compound	symmetry	system	method	result
Y3CoCu2In3	#189	-	ML-DFT-r2SCAN	imaginary dielectric function ε_2 (interband only) at 1.25 eV 22.3
TiTaRh2	P4/mmm	-	ML-DFT-r2SCAN	DOS(E_F) 0.582 per eV per atom
InCoMnO4	#91	-	ML-r2SCAN+U shifted to the HSE06 gap	refractive index at 589 nm 2.29
AlHf5O8	#12	-	ML-DFT-r2SCAN	imaginary dielectric function ε_2 (interband only) at 1 eV 8.5
PtGeTe	#198	-	ML-DFT-HSE06	predicted fundamental gap including spin–orbit effects 0.34 eV
FeNO4	Pnn2	at 300 K	ML-r2SCAN+U	Λ_median of heat-carrying phonons 7.1 nm
Ca2GaGeSb	#11	(001) surface plane	ML-r2SCAN+rVV10	mean in-plane tensile surface stress 0.12 N/m
Gd5O4(SeO3)2Br3	C2/m	-	ML-r2SCAN and HSE06	band strength A of the most intense IR absorption 2200 km/mol